A fitted model's guesses for real and hypothetical materials (not first-principles results)

Crystal & Functional & Remark & Electron barrier [eV] \\
\hline
TaC(100) contact to 1L-GaTe & ML-r2SCAN+rVV10 with HSE06 band edges & this method failed a lab check & 0.29 \\
Ag(110) contact to 1L-ZrS$_{3}$ & ML-r2SCAN+rVV10 with HSE06 band edges & this method failed a lab check & 0.05 \\
monolayer α-In2Se3 (tetrahedral In down) on Au(111) & ML-r2SCAN+rVV10 with HSE06 band edges & this method failed a lab check & 0.56 \\
Al(111) contact to 1L-SnSe & ML-r2SCAN+rVV10 with HSE06 band edges & this method failed a lab check & 0.62 \\
AuIn$_{2}$(111) contact to 1L-ZrS$_{3}$ & ML-r2SCAN+rVV10 with HSE06 band edges & this method failed a lab check & 0.10 \\
TaSe$_{2}$ contact to 1L-ZrSe$_{2}$ & ML-r2SCAN+rVV10 with HSE06 band edges & this method failed a lab check & 0.64 \\
Ag(110) contact to 1L-Bi$_{2}$Se$_{3}$ & ML-r2SCAN+rVV10 with HSE06 band edges & this method failed a lab check & -0.89 \\
Mo(100) contact to 1L-WSSe (S side down) & ML-r2SCAN+rVV10 with HSE06 band edges & this method failed a lab check & 0.61 \\
Cu(100) contact to 1L-ZrNCl & ML-r2SCAN+rVV10 with HSE06 band edges & this method failed a lab check & 0.12 \\
monolayer SnS on TaC(100) & ML-r2SCAN+rVV10 with HSE06 band edges & this method failed a lab check & 0.54 \\
ZrSiTe contact to 1L-SnSe & ML-r2SCAN+rVV10 with HSE06 band edges & this method failed a lab check & 1.42 \\
As(0001) contact to 1L-ZrSe$_{2}$ & ML-r2SCAN+rVV10 with HSE06 band edges & this method failed a lab check & 0.23 \\
Rh(111) contact to 1L-TiS$_{3}$ & ML-r2SCAN+rVV10 with HSE06 band edges & this method failed a lab check & 0.21 \\
monolayer α-In2Se3 (tetrahedral In down) on TaN(100) & ML-r2SCAN+rVV10 with HSE06 band edges & this method failed a lab check & 0.15 \\
Ga(010) contact to 1L-Bi$_{2}$Se$_{3}$ & ML-r2SCAN+rVV10 with HSE06 band edges & this method failed a lab check & -0.79 \\
Ta(110) contact to 1L-h-BN & ML-r2SCAN+rVV10 with HSE06 band edges & this method failed a lab check & 3.16 \\
NiSi$_{2}$(110) contact to 1L-BiOI & ML-r2SCAN+rVV10 with HSE06 band edges & this method failed a lab check & -0.22 \\
Mg(10-10) contact to 1L-Bi$_{2}$Se$_{3}$ & ML-r2SCAN+rVV10 with HSE06 band edges & this method failed a lab check & -0.87 \\
VTe$_{2}$ contact to 1L-arsenene & ML-r2SCAN+rVV10 with HSE06 band edges & this method failed a lab check & 1.19 \\
monolayer SnS on Nb(110) & ML-r2SCAN+rVV10 with HSE06 band edges & this method failed a lab check & 0.94 \\
Al(110) contact to 1L-GaS & ML-r2SCAN+rVV10 with HSE06 band edges & this method failed a lab check & 0.48 \\
monolayer ZrS2 on NiSi2(110) & ML-r2SCAN+rVV10 with HSE06 band edges & this method failed a lab check & 0.35 \\
TiSe$_{2}$ contact to 1L-HfS$_{2}$ & ML-r2SCAN+rVV10 with HSE06 band edges & this method failed a lab check & 0.58 \\
Al(111) contact to 1L-PdSe$_{2}$ & ML-r2SCAN+rVV10 with HSE06 band edges & this method failed a lab check & 0.93 \\
HfN(100) contact to 1L-Sb$_{2}$Te$_{3}$ & ML-r2SCAN+rVV10 with HSE06 band edges & this method failed a lab check & -0.41 \\
RuO$_{2}$(110) contact to 1L-WSi$_{2}$N$_{4}$ & ML-r2SCAN+rVV10 with HSE06 band edges & this method failed a lab check & 2.06 \\
Cr(110) contact to 1L-SnS$_{2}$ & ML-r2SCAN+rVV10 with HSE06 band edges & this method failed a lab check & 0.99 \\
monolayer GaS on AuAl2(111) & ML-r2SCAN+rVV10 with HSE06 band edges & this method failed a lab check & 0.58 \\
monolayer GaTe on VS2 & ML-r2SCAN+rVV10 with HSE06 band edges & this method failed a lab check & 1.61 \\
TiS$_{2}$ contact to 1L-α-In$_{2}$Se$_{3}$ (octahedral In down) & ML-r2SCAN+rVV10 with HSE06 band edges & this method failed a lab check & 0.47 \\
monolayer MoTe2 on AuAl2(111) & ML-r2SCAN+rVV10 with HSE06 band edges & this method failed a lab check & 0.54 \\
monolayer MoS2 on NbC(100) & ML-r2SCAN+rVV10 with HSE06 band edges & this method failed a lab check & 0.19 \\